Estimates from a network trained on simulations for known or invented materials (not calculations)

## Cd2BeTe3 [Cmc21, orthorhombic]
ML-HSE06 results
optical dielectric constant: 7.11

## AgAlSnS4 [I-4, tetragonal]
ML-r2SCAN and r2SCAN+rVV10 results
optical dielectric constant: 5.50

## Rb2CuTaSe4 [Fddd, orthorhombic]
ML-r²SCAN results
electronic dielectric permittivity ε_el (r2SCAN meta-GGA): 4.42

## RbNaTcF6 [P21212, orthorhombic]
ML-r²SCAN results
optical dielectric constant: 2.17

## MgInVO4 [P41]
ML-r2SCAN and HSE06 results
optical dielectric constant: 3.94

## CoTiMoO6 [P42nm, tetragonal]
ML-HSE06 results
optical dielectric constant: 6.63

## LiNi(SeO4)F [P-1]
ML-r2SCAN+U and HSE06 results
optical dielectric constant: 2.82

## NiCoGeO4 [P4122, tetragonal]
ML-HSE06, on the structure from r2SCAN+U results
optical dielectric constant: 4.02

## CuLi6IrO6 [R-3m, rhombohedral]
ML-r2SCAN and HSE06 results
optical dielectric constant: 4.49

## ThCr(AsSe4)2 [C2/m]
ML-r2SCAN+U and HSE06 results
optical dielectric constant: 8.7

## CaZr4NiO10 [Pnma, orthorhombic]
ML-r2SCAN and HSE06 results
optical dielectric constant: 4.33

## zinc orthosilicate [Pnma, orthorhombic]
ML-r2SCAN and HSE06 results
optical dielectric constant: 2.83

## CeSr2H7 [P1]
ML-r2SCAN and PBEsol+U results
optical dielectric constant: 5.22

## SrTi2O5 [Pmmn, orthorhombic]
ML-r²SCAN results
optical dielectric constant: 4.07

## MgRu2O6 [P-31m, trigonal]
ML-PBEsol+U results
optical dielectric constant: 11.2

## Cs2InRhO4 [P-3m1]
ML-r²SCAN results
optical dielectric constant: 5.19

## Na2WO4 [Fd-3m]
ML-HSE06 results
optical dielectric constant: 2.69

## Na2Ti12S25 [P1]
ML-HSE06 results
optical dielectric constant: 9.0

## ordered Sc0.6In0.4N [I4/mmm, tetragonal]
ML-r²SCAN results
electronic dielectric permittivity ε_el (r2SCAN meta-GGA): 8.9

## Pr2MoB2O9 [P-1]
ML-HSE06 results
optical dielectric constant: 3.49

## SrMg4O5 [Cmcm, orthorhombic]
ML-r²SCAN results
electronic dielectric permittivity ε_el (r2SCAN meta-GGA): 3.22

## Sr4ZrSi2O10 [Fddd]
ML-r²SCAN results
optical dielectric constant: 3.25

## Sr3ZrO5 [P4/ncc, tetragonal]
ML-r2SCAN0 results
optical dielectric constant: 3.19

## Ag3NbF12 [P-1, triclinic]
ML-HSE06 results
optical dielectric constant: 3.72

## BaGe2S5 [Fd-3m, cubic]
ML-HSE06 results
optical dielectric constant: 4.62

## RbC4O3N2H4I [P-1, triclinic]
ML-HSE06 results
optical dielectric constant: 2.67

## RbBaZrTaO6 [Cmcm]
ML-r²SCAN results
optical dielectric constant: 4.48

## KLaFe(CS)6 [P-31c, trigonal]
ML-r²SCAN results
optical dielectric constant: 4.28

## MgZn2S3 [Cmc21, orthorhombic]
ML-HSEsol results
optical dielectric constant: 4.62

## boron(III) chloride [P312, trigonal]
ML-HSE06 results
optical dielectric constant: 2.47

## SbSeCl [P3m1, trigonal]
ML-r²SCAN results
electronic dielectric permittivity ε_el (r2SCAN meta-GGA): 8.2

## lutetium molybdate [C2/c, monoclinic]
ML-HSE06 results
optical dielectric constant: 3.94